# Approximate values from a learned model for real and hypothetical materials

compound  method  result
In0.125Al0.875As0.25Sb0.75/In0.25Ga0.75Sb on InAs(110)  ML-HSE06+SOC  predicted bandgap of In0.125Al0.875As0.25Sb0.75 1.48 eV
In0.3125Ga0.6875As/GaAs interface on a (110) Al0.625Ga0.375P substrate  ML-HSE06+SOC  predicted bandgap of In0.3125Ga0.6875As 0.70 eV
Al0.4375Ga0.5625As/GaSb on In0.375Al0.625As(001)  ML-HSE06+SOC  predicted bandgap of Al0.4375Ga0.5625As 1.47 eV
MgS0.8125Se0.1875/AlAs on GaAs0.875Sb0.125(001)  ML-HSE06+SOC  predicted bandgap of MgS0.8125Se0.1875 4.12 eV
Hg0.375Cd0.625Te/Hg0.375Cd0.625S0.3125Te0.6875 interface on a (001) CdTe substrate  ML-HSE06+SOC  predicted bandgap of Hg0.375Cd0.625Te 0.55 eV
GaAs0.375Sb0.625/In0.25Al0.375Ga0.375As interface on a (001) InP substrate  ML-HSE06+SOC  predicted bandgap of GaAs0.375Sb0.625 0.66 eV
In0.75Al0.25As/In0.875Ga0.125As0.75P0.25 interface on a (001) GaAs substrate  ML-HSE06+SOC  predicted bandgap of In0.75Al0.25As 0.92 eV
In0.5Ga0.5As0.9375Sb0.0625/Zn0.3125Cd0.6875Se interface on a (001) InP substrate  ML-HSE06+SOC  predicted bandgap of In0.5Ga0.5As0.9375Sb0.0625 0.56 eV
Al0.875Ga0.125As/AlAs0.375P0.625 interface on a (001) Si substrate  ML-HSE06+SOC  predicted bandgap of Al0.875Ga0.125As 1.47 eV
InAs/In0.25Al0.75As0.375P0.625 interface on a (001) InP substrate  ML-HSE06+SOC  predicted bandgap of InAs 0.328 eV
Si0.4375Ge0.4375Sn0.125/Ge interface on a (110) GaAs substrate  ML-HSE06+SOC  predicted bandgap of Si0.4375Ge0.4375Sn0.125 0.71 eV
In0.1875Ga0.8125As0.1875Sb0.8125/MgSe0.625Te0.375 interface on a (001) InAs substrate  ML-HSE06+SOC  predicted bandgap of In0.1875Ga0.8125As0.1875Sb0.8125 0.360 eV
In0.125Ga0.875Sb/In0.0625Al0.9375As0.5625Sb0.4375 interface on a (001) InP substrate  ML-HSE06+SOC  predicted bandgap of In0.125Ga0.875Sb 0.503 eV
GaAs0.875Sb0.125/In0.0625Al0.125Ga0.8125As interface on a (001) GaAs substrate  ML-HSE06+SOC  predicted bandgap of GaAs0.875Sb0.125 1.05 eV
GaN/In0.0625Al0.875Ga0.0625N interface on a (10−10) ZnO substrate  ML-HSE06+SOC  predicted bandgap of GaN 3.04 eV
Ge/InAs0.125P0.875 on InAs0.6875P0.3125(110)  ML-HSE06+SOC  predicted bandgap of Ge 0.115 eV
In0.8125Al0.1875As/In0.4375Al0.5625Sb interface on a (001) GaSb substrate  ML-HSE06+SOC  predicted bandgap of In0.8125Al0.1875As 0.537 eV
In0.25Ga0.75As0.25P0.75/Si0.78125Ge0.21875 interface on a (110) Ge substrate  ML-HSE06+SOC  predicted bandgap of In0.25Ga0.75As0.25P0.75 1.71 eV
In0.125Al0.3125Ga0.5625N/GaN on ZnO(10−10)  ML-HSE06+SOC  predicted bandgap of In0.125Al0.3125Ga0.5625N 3.20 eV
In0.8125Al0.1875As0.1875P0.8125/GaAs0.25Sb0.75 on Al0.625Ga0.375As0.1875Sb0.8125(001)  ML-HSE06+SOC  predicted bandgap of In0.8125Al0.1875As0.1875P0.8125 1.15 eV
ZnSe0.375Te0.625/MgS0.8125Se0.125Te0.0625 on Zn0.625Cd0.375Se(001)  ML-HSE06+SOC  predicted bandgap of ZnSe0.375Te0.625 1.83 eV
Hg0.25Zn0.625Cd0.125S/In0.25Al0.75As on InP(110)  ML-HSE06+SOC  predicted bandgap of Hg0.25Zn0.625Cd0.125S 1.45 eV
In0.4375Al0.25Ga0.3125As0.5P0.5/In0.9375Al0.0625As0.75P0.25 interface on a (001) Al0.3125Ga0.6875As substrate  ML-HSE06+SOC  predicted bandgap of In0.4375Al0.25Ga0.3125As0.5P0.5 1.70 eV
Zn0.6875Mg0.3125S0.1875Se0.8125/In0.625Al0.1875Ga0.1875As interface on a (001) InAs substrate  ML-HSE06+SOC  predicted bandgap of Zn0.6875Mg0.3125S0.1875Se0.8125 1.79 eV
In0.0625Al0.125Ga0.8125N/Al0.1875Ga0.8125N on GaN(0001)  ML-HSE06+SOC  predicted bandgap of In0.0625Al0.125Ga0.8125N 3.22 eV
GaAs/In0.4375Al0.3125Ga0.25As interface on a (001) GaAs substrate  ML-HSE06+SOC  predicted bandgap of GaAs 1.30 eV
Zn0.4375Cd0.5625Se/In0.75Al0.25As interface on a (001) Zn0.5Cd0.5Se substrate  ML-HSE06+SOC  predicted bandgap of Zn0.4375Cd0.5625Se 1.68 eV
In0.875Ga0.125As/Al0.875Ga0.125Sb interface on a (110) InP substrate  ML-HSE06+SOC  predicted bandgap of In0.875Ga0.125As 0.392 eV
Si0.21875Ge0.78125/Si0.34375Ge0.65625 interface on a (001) Si substrate  ML-HSE06+SOC  predicted bandgap of Si0.21875Ge0.78125 0.59 eV
In0.375Al0.625As/AlAs0.6875Sb0.3125 interface on a (001) InP substrate  ML-HSE06+SOC  predicted bandgap of In0.375Al0.625As 1.61 eV
InAs0.375P0.625/Hg0.1875Zn0.8125S0.0625Te0.9375 interface on a (001) ZnTe substrate  ML-HSE06+SOC  predicted bandgap of InAs0.375P0.625 0.75 eV
In0.5625Al0.4375P/Si interface on a (001) Si substrate  ML-HSE06+SOC  predicted bandgap of In0.5625Al0.4375P 1.60 eV